According to ML-r²SCAN+rVV10, Fm-3m Fe3Al(110) on Pnma LaYO3(100), fit 2 has a shortest nearest-neighbour distance across the interface of 1.92 Å. At the ML-r²SCAN+rVV10 level, I41/amd Sn(110) on R-3m Bi(0001) shows a shortest nearest-neighbour distance across the interface of 3.12 Å. At the ML-r²SCAN+rVV10 level, R-3m YOF(0001) on I-42d AgAlSe2(110) shows a shortest nearest-neighbour distance across the interface of 1.76 Å. At the ML-r²SCAN+rVV10 level, Pm-3m Ba3SnO(110) on I41md NbP(103) shows a shortest nearest-neighbour distance across the interface of 3.00 Å. At the ML-r²SCAN+rVV10 level, P63/mmc Lu(10-10) on R32 Ni3Se2(10-11) shows a shortest nearest-neighbour distance across the interface of 2.53 Å. At the ML-r²SCAN+rVV10 level, Fm-3m SrS(100) on F-43m InP(100), fit 2 shows a shortest nearest-neighbour distance across the interface of 2.68 Å. At the ML-r²SCAN+rVV10 level, Pm-3n W(110) on Pm-3m KMnF3(110), fit 2 shows a shortest nearest-neighbour distance across the interface of 2.00 Å. According to ML-r²SCAN+rVV10, Fm-3m BaS(100) on P63mc CdS(0001)A has a shortest nearest-neighbour distance across the interface of 2.60 Å. At the ML-r²SCAN+rVV10 level, I-4 ZnGa2Te4(100) on P63/mmc GaSe(0001) shows a shortest nearest-neighbour distance across the interface of 3.75 Å. At the ML-r²SCAN+rVV10 level, P2/c InTaO4(110) on R-3m CdCl2(0001) shows a shortest nearest-neighbour distance across the interface of 2.92 Å. At the ML-r²SCAN+rVV10 level, Fm-3m NaCl(110) on P-3m1 ZrS2(0001) shows a shortest nearest-neighbour distance across the interface of 3.13 Å. According to ML-r²SCAN+rVV10, I4/mmm TiAl3(001) on I4/mcm Ir3Si(101) has a shortest nearest-neighbour distance across the interface of 2.41 Å. At the ML-r²SCAN+rVV10 level, R-3c NdAlO3(01-12) on Pm-3m HoRh(110) shows a shortest nearest-neighbour distance across the interface of 2.16 Å. At the ML-r²SCAN+rVV10 level, F-43m HoNiSb(110) on Pmmn Ag3Sn(001) shows a shortest nearest-neighbour distance across the interface of 2.58 Å. According to ML-r²SCAN+rVV10, Pm-3m AuZn(110) on R-3c PrAlO3(01-12) has a shortest nearest-neighbour distance across the interface of 1.92 Å. According to ML-r²SCAN+rVV10, P63/mmc Nd(0001) on P63/mmc InSe(0001) has a shortest nearest-neighbour distance across the interface of 2.82 Å. According to ML-r²SCAN+rVV10, Pm-3m NbIr3(110) on P-3m1 Ho2O2Se(0001) has a shortest nearest-neighbour distance across the interface of 2.02 Å. At the ML-r²SCAN+rVV10 level, P-6m2 WC(10-10) on R-3m NaYS2(10-14), fit 4 shows a shortest nearest-neighbour distance across the interface of 1.96 Å. At the ML-r²SCAN+rVV10 level, Fm-3m CaS(100) on P21/c MoO2(10-1), fit 4 shows a shortest nearest-neighbour distance across the interface of 2.35 Å. According to ML-r²SCAN+rVV10, Cmcm LaRh(010) on Fm-3m TbAs(100) has a shortest nearest-neighbour distance across the interface of 2.67 Å. At the ML-r²SCAN+rVV10 level, Pm-3m Ti3InN(111) on I-42m Zr3GeO8(101) shows a shortest nearest-neighbour distance across the interface of 1.93 Å. According to ML-r²SCAN+rVV10, P-3m1 MgCl2(0001) on R-3 Zn2SiO4(11-20) has a shortest nearest-neighbour distance across the interface of 2.84 Å. At the ML-r²SCAN+rVV10 level, Fm-3m Ni(110) on Im-3m Ta(100) shows a shortest nearest-neighbour distance across the interface of 2.41 Å. At the ML-r²SCAN+rVV10 level, P-6m2 TaN(11-20) on P63/mmc MoS2(0001) shows a shortest nearest-neighbour distance across the interface of 2.48 Å. At the ML-r²SCAN+rVV10 level, P-4m2 AlInAs2(112) [zincblende (110)] on R3m GeTe(11-20) shows a shortest nearest-neighbour distance across the interface of 2.51 Å. At the ML-r²SCAN+rVV10 level, Fm-3m ZrN(100) on Fm-3m RbH(100) shows a shortest nearest-neighbour distance across the interface of 2.20 Å. According to ML-r²SCAN+rVV10, P4/mmm MnGa(001) on P4/nmm TmOI(001) has a shortest nearest-neighbour distance across the interface of 3.12 Å. At the ML-r²SCAN+rVV10 level, C2/m BiSe2(100) on F-43m ZnSe(110) shows a shortest nearest-neighbour distance across the interface of 2.47 Å. At the ML-r²SCAN+rVV10 level, P-3m1 TiSe2(0001) on Amm2 La4O4Se3(110) shows a shortest nearest-neighbour distance across the interface of 2.97 Å. At the ML-r²SCAN+rVV10 level, Pnma PtSi(011) on P3221 SiO2(10-10), fit 3 shows a shortest nearest-neighbour distance across the interface of 1.60 Å. According to ML-r²SCAN+rVV10, Fm-3m Co2FeSi(110) on F-43m VFeSb(100) has a shortest nearest-neighbour distance across the interface of 2.32 Å. At the ML-r²SCAN+rVV10 level, F-43m InP(110) on Fm-3m SrO(100) shows a shortest nearest-neighbour distance across the interface of 2.19 Å.